Machine-learning estimates for known or invented materials (not first-principles results)

Cd2P3Cl (space group C2/c) by ML-r2SCAN (remark: without LO-TO splitting) -> highest optical phonon frequency at Γ 463 cm⁻¹
LiCaP (space group C2) by ML-r2SCANh (remark: without LO-TO splitting) -> highest optical phonon frequency at Γ 408 cm⁻¹
beta-calcium tetraborate by ML-r2SCAN (remark: without LO-TO splitting) -> highest optical phonon frequency at Γ 1327 cm⁻¹
ZrNi2P2 (space group I4/mmm) by ML-r2SCAN (remark: without LO-TO splitting) -> highest optical phonon frequency at Γ 424 cm⁻¹
Rb2NpPu2S6 (space group P2_12_12_1) by ML-r2SCAN+rVV10 (remark: without LO-TO splitting) -> highest optical phonon frequency at Γ 306 cm⁻¹
Mn3Cu2SnSb6Se15 (space group Cmc2_1) by ML-r2SCAN+rVV10 (remark: without LO-TO splitting) -> highest optical phonon frequency at Γ 235 cm⁻¹
NaLuCO4 (space group Pnma) by ML-r2SCAN (remark: without LO-TO splitting) -> highest optical phonon frequency at Γ 1498 cm⁻¹
Y4IrGa12 (space group Im-3m) by ML-r2SCAN (remark: without LO-TO splitting) -> highest optical phonon frequency at Γ 223 cm⁻¹
Ca5Si2N6 (space group C2/m) by ML-r2SCAN (remark: without LO-TO splitting) -> highest optical phonon frequency at Γ 895 cm⁻¹
RbIn21AgSb7Se24 (space group P1) by ML-r2SCAN+rVV10 (remark: without LO-TO splitting) -> highest optical phonon frequency at Γ 231 cm⁻¹
Na2PdTe2 (space group Cmc21) by ML-r2SCAN+rVV10 (remark: without LO-TO splitting) -> highest optical phonon frequency at Γ 210 cm⁻¹
Ca3Sc3TaSi2O14 (space group P321) by ML-r2SCANh (remark: without LO-TO splitting) -> highest optical phonon frequency at Γ 997 cm⁻¹
Sr3AlSb3 (space group Cmce) by ML-r2SCAN+rVV10 (remark: without LO-TO splitting) -> highest optical phonon frequency at Γ 313 cm⁻¹
CoB2O4 (cobalt metaborate) (space group I-4) by ML-r2SCAN+U (remark: without LO-TO splitting) -> highest optical phonon frequency at Γ 1062 cm⁻¹
CaLa3Ga2 (space group Pmc2_1) by ML-r2SCAN (remark: without LO-TO splitting) -> highest optical phonon frequency at Γ 163 cm⁻¹
ScTiN5O16 (space group Cm) by ML-HSE06 (remark: without LO-TO splitting) -> highest optical phonon frequency at Γ 1681 cm⁻¹
FrCsNb2O6 (space group Pmmn) by ML-r2SCAN (remark: without LO-TO splitting) -> highest optical phonon frequency at Γ 886 cm⁻¹
Co3Pd4Pt7 (space group C2/m) by ML-r2SCAN (remark: without LO-TO splitting) -> highest optical phonon frequency at Γ 227 cm⁻¹
Rb2NpF6 (space group Cmcm) by ML-r2SCAN (remark: without LO-TO splitting) -> highest optical phonon frequency at Γ 502 cm⁻¹
KTcO4 (space group Pnma) by ML-r2SCAN (remark: without LO-TO splitting) -> highest optical phonon frequency at Γ 979 cm⁻¹
BeO (beryllium oxide) (space group P6_3/mmc) by ML-HSE06 (remark: without LO-TO splitting) -> highest optical phonon frequency at Γ 919 cm⁻¹
LiAlSe2 (lithium aluminum selenide) (space group P3m1) by ML-r2SCAN (remark: without LO-TO splitting) -> highest optical phonon frequency at Γ 430 cm⁻¹
MgRuCu2 (space group Cmcm) by ML-r2SCAN (remark: without LO-TO splitting) -> highest optical phonon frequency at Γ 301 cm⁻¹
LiPuHfS4 (space group Pm) by ML-r2SCAN (remark: without LO-TO splitting) -> highest optical phonon frequency at Γ 378 cm⁻¹